In5Ti4Ga (#123)
functional: ML-DFT-r2SCAN
shear modulus: 52 GPa

LaU2O7 (#11)
functional: ML-r²SCAN+U
mean electron mass: 10 electron masses

BaPr4Cu4 (Immm), neutral Cu vacancy, Cu-rich
functional: ML-DFT-r2SCAN
defect formation energy: 0.5 eV

La3Sc3GeC4 (#46)
functional: ML-DFT-r2SCAN
plasma frequency: 1.8 eV

monolayer ZrS3 on CoSi2(110)
functional: ML-r²SCAN+rVV10 with HSE06 band edges
remark: this method failed a lab check
electron barrier: 0.2 eV

MgPd(110)/Na2Se(111) stack
functional: ML-r²SCAN+rVV10
remark: this method failed a lab check
work of separation: 0.5 J/m²

AuPd8 (#139), (110) slab
functional: ML-DFT-r2SCAN
work function: 5.1 eV

Se0.52S0.21As0.15Ge0.12 glass
functional: ML-DFT-HSE06
remark: a learned potential made the glass
predicted gap without tail states: 2.5 eV

Ca2YSbSe6 (#7), temp. 300 K
functional: ML-DFT-r2SCAN
isotopically pure lattice thermal conductivity: 0.8 W/(m K)

Ni(111) on C(110) (diamond structure)
functional: ML-r²SCAN+rVV10
remark: this method failed a lab check
work of separation: 4.9 J/m²

LaTiOsO6 (#149), chlorine substitutional on oxygen
functional: ML-DFT-HSE06
remark: further charges may be stable
transition level above valence band (0/-1): 2.4 eV

β-In0.25Ga1.75O3/β-Al0.5In0.5GaO3 heterojunction, strained to β-Ga2O3 (−201)
functional: an ML model of a dielectric-dependent hybrid + spin-orbit coupling
remark: this method failed a lab check
hole barrier from the first layer into the second: -0.3 eV